Values estimated by a neural network for materials that may not exist.

[ML-r2SCAN+rVV10] Zn2InBi2 (P6_3/mmc, #194): Im ε_inter at ħω = 3 eV = 15.2
[ML-r2SCAN+rVV10] Sc5Te6 (C2/m, #12): bulk modulus −V(∂P/∂V) = 57 GPa
[ML-DFT-r2SCAN] ErInO3 (R3c, #161): magnitude of the piezoelectric charge constant under hydrostatic pressure = 2.46 pC/N
[ML-DFT-r2SCAN] Cu2GeO4 (P4_122, #91): m_h (∥ ab) = 9.9 m₀
[ML-DFT-r2SCAN] MgAu5Zn6 (Immm): spectral reflectance R(λ) at 550 nm = 74.5 %
[ML-r2SCAN + spin-orbit coupling] La3BiSe6 (Cmc21): conduction band spin-splitting energy = 80.1 meV
[ML-DFT-r2SCAN] Ca8Zn4Ga2Ir (Pmmm, #47): Im ε_inter at ħω = 5 eV = 4.42
[ML-r2SCAN with HSE06's shift] amorphous (Al2O3)0.811(La2O3)0.075(SiO2)0.113 (remark: a learned potential made the glass; this method failed a lab check): RI at 633 nm = 1.700
[ML-DFT-r2SCAN] Y2PdAl (Fm-3m): Re ε_r at 633 nm wavelength = 1.1
[ML-DFT-r2SCAN] Sr2MgAg3Se4 (P-4m2, #115): smallest intraband plasma frequency = 0.77 eV
[ML-DFT-r2SCAN] Zn3SGa4 (C2/m): density = 5.79 g cm⁻³
[ML-DFT-r2SCAN] Y3LaC2S2 (P3m1, #156): m_e* along c = 0.64 m₀
[ML-r2SCAN+rVV10] ZnSnF4 (Fdd2): estimated E_g^dir = 3.89 eV
[ML-DFT-r2SCAN] MnCoNi6Pd2 (C2/m, #12): E_coh per atom = 4.47 eV atom⁻¹
[ML-DFT-r2SCAN] TlMgF3 (Cmcm, #63): max. polar LO freq. = 555 cm^-1
[ML-r2SCAN + spin-orbit coupling] Al2HfSe5 (P21/m): spin-splitting coefficient α_CB = 0.0000 eV Å
[ML-r2SCAN+rVV10] CsNa3CaCr3Br6F6 (P1): E_coh per atom = 3.91 eV atom⁻¹
[ML-r2SCAN+rVV10] BaCaIrCu (R3m, #160): lowest principal unscreened plasma frequency = 1.91 eV
[ML-DFT-r2SCAN] LiAg2Br3 (Cc, #9): r²SCAN energy gap without spin-orbit interaction = 2.34 eV
[ML-r2SCAN+rVV10] hexagonal MoSe2 (0001) on a tetragonal BaO2 (001) substrate: shortest nearest-neighbor distance across the interface = 3.07 Å
[ML-DFT-r2SCAN] Y2IrIn8 (P4/mmm): Im ε_inter at ħω = 5 eV = 7.05
[ML-DFT-r2SCAN] Ti2Pb3O10 (Cmm2, #35): band gap pressure coefficient = 28 meV/GPa
[ML-DFT-r2SCAN] Ba4SeI3 (P2/c, #13): E_coh per atom = 3.69 eV atom⁻¹
[ML-DFT-r2SCAN] AuCrTe4 (P2/m, #10): L* = 75.1